Rough figures, taken from calculations and perturbed at random.

The table lists the approximate r²SCAN lowest energy found at a separation of 4.98 Å relative to the nearest-neighbor pair (charge state 0) for the (V(O) + Ca(Hf)) complex in baddeleyite-type HfO₂ as 1.08 eV.
Based on approximate r²SCAN, the lowest energy found at a separation of 4.6 Å relative to the nearest-neighbor pair (charge state -1) for the (Sn(Hf) + N(O)) complex in baddeleyite-type HfO₂ is estimated at about 0.42 eV.
Our approximate r²SCAN estimate of the lowest energy found at a separation of 4.35 Å relative to the nearest-neighbor pair (charge state +3) for the (S(C) + N(C)) complex in 4H-SiC is -0.31 eV.
The approximate r²SCAN number for the lowest energy found at a separation of 4.14 Å relative to the nearest-neighbor pair (charge state -1) of the (V(Se) + Nb(W)) complex in 2H-WSe₂ (P6₃/mmc) is about 0.08 eV.
The lowest energy found at a separation of 4.5 Å relative to the nearest-neighbor pair (charge state -1) that approximate r²SCAN assigns to the (Sc(Ga) + Ca(Ga)) complex in wurtzite GaN (P6₃mc) is about -0.04 eV.
The approximate r²SCAN number for the lowest energy found at a separation of 4.37 Å relative to the nearest-neighbor pair (charge state 0) of the (Ga(Al) + B(Al)) complex in 2H-AlN is about -0.01 eV.
For the (V(O) + Mg(Sc)) complex in cubic Sc₂O₃ (Ia3̄), we find the approximate r²SCAN lowest energy found at a separation of 4.2 Å relative to the nearest-neighbor pair (charge state +1) to be about 0.69 eV.
As for the (S(O) + Be(Ga)) complex in beta-Ga₂O₃ (C2/m), the lowest energy found at a separation of 4.49 Å relative to the nearest-neighbor pair (charge state -1) with approximate r²SCAN comes out at 0.52 eV.
Evaluating the lowest energy found at a separation of 4.02 Å relative to the nearest-neighbor pair (charge state -2) for the (Y(Hf) + N(O)) complex in monoclinic HfO₂ (P2₁/c) with approximate r²SCAN gives about -0.38 eV.
The approximate r²SCAN value of the lowest energy found at a separation of 4.31 Å relative to the nearest-neighbor pair (charge state 0) for the (V(O) + Sr(Zr)) complex in baddeleyite (ZrO₂) is about 1.2 eV.
This section concerns the (V(O) + N(O)) complex in rhombohedral LaAlO₃ (R3̄c), whose lowest energy found at a separation of 3.57 Å relative to the nearest-neighbor pair (charge state +1) in approximate r²SCAN is 0.3 eV.
We consider the (F(S) + Cl(S)) complex in 2H-MoS₂ (P6₃/mmc) (remark: Cl_S–F_S(+2) has its parts in two layers), for which the approximate r²SCAN lowest energy found at a separation of 4.44 Å relative to the nearest-neighbor pair (charge state +2) is about 0.57 eV.
Approximate r²SCAN | the (S(O) + Ag(Zn)) complex in wurtzite ZnO (P6₃mc) | lowest energy found at a separation of 3.23 Å relative to the nearest-neighbor pair (charge state -1) | -0.14 eV
In approximate r²SCAN, the lowest energy found at a separation of 4.7 Å relative to the nearest-neighbor pair (charge state -2) associated with the (Ga(As) + B(Ga)) complex in ZB GaAs (remark: B_Ga–Ga_As(-2) can rearrange into a lower defect; B_Ga–Ga_As can rearrange into a lower defect) is about 0.35 eV.
Question: For the (Ga(Ge) + As(Ge)) complex in diamond-cubic Ge (Fd3̄m), what is the lowest energy found at a separation of 5.68 Å relative to the nearest-neighbor pair (charge state 0) in approximate r²SCAN? Answer: 0.10 eV.
In this work, the lowest energy found at a separation of 4.14 Å relative to the nearest-neighbor pair (charge state +1) for Cl on Se's site next to Mo on W's site in 2H-WSe2 (P63/mmc) at the approximate r²SCAN level is about 0.1 eV.
Checked the approximate r²SCAN lowest energy found at a separation of 5.91 Å relative to the nearest-neighbor pair (charge state +2) for the (Sn(In) + Si(In)) complex in zinc-blende InP (F4̄3m) and got about -0.01 eV.
The approximate r²SCAN functional places the lowest energy found at a separation of 4.44 Å relative to the nearest-neighbor pair (charge state +2) for Cl on S's site next to F on S's site in 2H-MoS2 (P63/mmc) (remark: Cl_S–F_S(+2) has its parts in two layers) at 0.4 eV.
